ML-r2SCAN meta-GGA predicts that glassy SiScMgON (20.3 at.% Si, 15.4 at.% Sc, 1.9 at.% Mg, 56.2 at.% O and 6.2 at.% N) (remark: a learned potential made the glass) has a formation energy of -3.01 eV/atom.
ML-r²SCAN+D3 predicts that glassy S-As-Ga-Si (20 at.% As, 13 at.% Ga and 10 at.% Si, balance S) (remark: a learned potential made the glass) has a formation energy of -0.40 eV/atom.
ML-r2SCAN meta-GGA predicts that amorphous Al63As33La4 oxide (remark: a learned potential made the glass) has a formation energy of -2.77 eV/atom.
ML-r2SCAN meta-GGA predicts that glassy aluminum strontium gallium oxide (Al0.73Sr0.17Ga0.1O1.415) (remark: a learned potential made the glass) has a formation energy of -3.08 eV/atom.
ML-r²SCAN+D3 predicts that glassy Te-Sb-Ge-Si-Se (16 at.% Sb, 10 at.% Ge, 9 at.% Si and 9 at.% Se, balance Te) (remark: a learned potential made the glass) has a formation energy of -0.02 eV/atom.
ML-r2SCAN meta-GGA gives amorphous Si44Al43Ti13 oxide (remark: a learned potential made the glass) a formation energy of -3.02 eV/atom.
ML-r²SCAN+D3 predicts that glassy Te-Sb-Se (32 at.% Sb and 12 at.% Se, balance Te) (remark: a learned potential made the glass) has a formation energy of -0.02 eV/atom.
ML-r2SCAN meta-GGA gives amorphous Sb52Al24Sr24 oxynitride with 8% N (remark: a learned potential made the glass) a formation energy of -2.28 eV/atom.
ML-r²SCAN+D3 predicts that amorphous As37Ga17S46 (remark: a learned potential made the glass) has a formation energy of -0.25 eV/atom.
ML-r²SCAN+D3 predicts that glassy Ge-S-Se-Si (37 at.% S, 11 at.% Se and 10 at.% Si, balance Ge) (remark: a learned potential made the glass) has a formation energy of -0.21 eV/atom.
ML-r2SCAN meta-GGA gives glassy GaLaTiON (30.5 at.% Ga, 8.3 at.% La, 2.9 at.% Ti, 46.6 at.% O and 11.7 at.% N) (remark: a learned potential made the glass) a formation energy of -2.26 eV/atom.
ML-r²SCAN+D3 predicts that glassy Se-Ge-Si (42 at.% Ge and 10 at.% Si, balance Se) (remark: a learned potential made the glass) has a formation energy of -0.13 eV/atom.
ML-r²SCAN+D3 predicts that glassy Cu-Ge-Sb (44 at.% Ge and 6 at.% Sb, balance Cu) (remark: a learned potential made the glass) has a formation energy of -0.72 eV/atom.
ML-r2SCAN meta-GGA predicts that glassy strontium lanthanum silicon oxide (Sr0.49La0.35Si0.16O1.335) (remark: a learned potential made the glass) has a formation energy of -3.23 eV/atom.
ML-r²SCAN+D3 gives amorphous Sb11As6Se33Te50 (remark: a learned potential made the glass) a formation energy of 0.04 eV/atom.
ML-r²SCAN+D3 predicts that glassy Ge-Si-Sb (16 at.% Si and 13 at.% Sb, balance Ge) (remark: a learned potential made the glass) has a formation energy of -0.12 eV/atom.
ML-r2SCAN meta-GGA gives amorphous Si42Ta33Y14Ti11 oxide (remark: a learned potential made the glass) a formation energy of -3.06 eV/atom.
ML-r²SCAN+D3 predicts that amorphous Ga17Si25Ge54Se4 (remark: a learned potential made the glass) has a formation energy of -0.28 eV/atom.
ML-r2SCAN meta-GGA gives glassy GaTaON (25.2 at.% Ga, 13 at.% Ta, 45.1 at.% O and 16.7 at.% N) (remark: a learned potential made the glass) a formation energy of -2.03 eV/atom.
ML-r²SCAN+D3 gives amorphous Se25Ga14Ge8S50Te3 (remark: a learned potential made the glass) a formation energy of -0.24 eV/atom.
ML-r²SCAN+D3 predicts that amorphous Sb19Si30S51 (remark: a learned potential made the glass) has a formation energy of -0.41 eV/atom.
ML-r2SCAN meta-GGA predicts that glassy silicon yttrium tantalum oxide (Si0.62Y0.26Ta0.12O1.93) (remark: a learned potential made the glass) has a formation energy of -3.14 eV/atom.
ML-r2SCAN meta-GGA predicts that amorphous Ge82Al18 oxide (remark: a learned potential made the glass) has a formation energy of -2.26 eV/atom.
ML-r2SCAN meta-GGA predicts that amorphous Al48Si43Ti9 oxide (remark: a learned potential made the glass) has a formation energy of -3.02 eV/atom.